formula; space group; functional; predicted logarithmic volume derivative of the minimum direct bandgap [eV]
LiGaRh4O8; F-43m; ML-r2SCAN; -1.59
ScCu2LaO2Te2; P4mm; ML-r2SCAN; -2.46
SnIn2CdSb4; I-42m; ML-r2SCAN+rVV10; -5.27
Ca3TeO6; Ia-3; ML-r2SCAN; -5.94